Neural-network predictions for real and hypothetical materials (not calculations).

We ran ML-r²SCAN+rVV10 on Pnnm Pd2B(010) on Fm-3m YP(100) (remark: this method failed a lab check) and found that its work of separation (WoS) is 1.80 J/m^2.